Q: What does ML-r²SCAN+rVV10 give for ZrTeO in bilayer form (remark: this method failed a lab check)?
A: The ideal work of separation is 0.309 J m⁻².

Q: What does ML-r²SCAN+rVV10 give for amorphous Al68B22Ti10 oxide (remark: a learned potential made the glass)?
A: The density is 3.03 g/cm³.

Task: estimate the ML-r²SCAN result for the SnGeC (201) surface [Cmmm, no. 65].
Answer: surface energy σ 0.71 J m⁻²

Task: estimate the ML-r²SCAN with HSE06's shift result for (HfO2)0.5(MgO)0.3(TiO2)0.14(SiO2)0.06 glass (remark: a learned potential made the glass; this method failed a lab check).
Answer: predicted Tauc gap 4.44 eV

Q: What does ML-r²SCAN+rVV10 give for the Cu2Tm2AsS3 (110) surface [P2/m, no. 10]?
A: The vacuum work function is 4.68 eV.

Task: estimate the ML-r²SCAN with HSE06 band edges result for a S substitutional on N in calcium cyanamide [R-3m, no. 166] (remark: further charges may be stable).
Answer: (0/−) level relative to the valence band maximum 2.86 eV

Q: What does ML-r²SCAN+rVV10 give for LaF4 [P21/c, no. 14]?
A: The modulus of elasticity in shear is 32.1 GPa.

Q: What does ML-r²SCAN give for a neutral vacant Zn site in Zn21Pd5 [Fmm2, no. 42] (Zn-rich chemical potentials)?
A: The defect formation enthalpy ΔHf is 0.51 eV.

Task: estimate the ML-r²SCAN result for AgScSnO4 [Imma] (at 300 K).
Answer: monoisotopic lattice thermal conductivity 3.4 W m⁻¹ K⁻¹

Task: estimate the ML-r²SCAN, quasi-harmonic to first order result for ThMg35B72 [Cm].
Answer: mean linear thermal expansion coefficient at 300 K from r2SCAN 8.0 ppm/°C

Q: What does ML-r²SCAN+rVV10 give for Cd2GaSbSe2 [P3m1]?
A: The predicted bandgap energy is 0.33 eV.

Q: What does ML-r²SCAN give for (Dy,Sn)Ox-inserted amorphous SiO2/HfO2 at a cation dose of 3.6×10¹⁴ cm⁻² (50% Dy, 50% Sn) (remark: a learned potential made the glass; this method failed a lab check; the HfO2 is largely crystalline)?
A: The Vt shift is -0.201 V.

Q: What does ML-r²SCAN give for a neutral vacant Ga site in GaCo6B2 [Immm, no. 71] (Ga-rich chemical potentials)?
A: The defect formation enthalpy ΔHf is 1.67 eV.

Task: estimate the ML-r²SCAN+rVV10 result for a neutral vacant Sb site in Sb2SeSO [R3m, no. 160] (Sb-rich chemical potentials).
Answer: defect formation enthalpy ΔHf 1.71 eV

Task: estimate the ML-r²SCAN+rVV10 with HSE06 band edges result for antisite As on the Te sublattice in AlZnAsTe [R3m, no. 160] (growth conditions giving the lowest defect formation energy) (remark: further charges may be stable).
Answer: defect formation energy at mid-gap -0.21 eV

Q: What does ML-HSE06 give for B2AlN3 [P-6m2, no. 187]?
A: The clamped-ion dielectric permittivity ε(∞) is 3.96.

Q: What does ML-HSE06 give for TiCoInS3 [C2/m, no. 12]?
A: The predicted bandgap energy is 0.75 eV.

Q: What does ML-r²SCAN give for VNiAgO4 [R-3, no. 148]?
A: The bulk modulus is 106 GPa.

Task: estimate the ML-r²SCANh result for SbZnN4 [F222, no. 22] (remark: without LO-TO splitting).
Answer: maximum zone-center phonon frequency (no LO-TO splitting) 1904 1/cm

Q: What does ML-TASK give for Ga2Li7BH15 [P63mc, no. 186]?
A: The predicted bandgap energy is 3.49 eV.

Task: estimate the ML-DD-r²SCANH with spin-orbit coupling result for ordered AlSb0.125P0.875 [F-43m, no. 216].
Answer: predicted bandgap energy 1.79 eV

Task: estimate the ML-r²SCAN result for Al with Tc in solid solution (400 K).
Answer: ΔG_seg (bulk → GB) -0.29 eV

Q: What does ML-r²SCAN give for PbCs4Si3 [P-43n, no. 218]?
A: The ε∞ (r2SCAN) is 6.11.

Q: What does ML-r²SCAN give for the Zn2Ni13Mo (103) surface [I4/mmm, no. 139]?
A: The vacuum work function is 4.67 eV.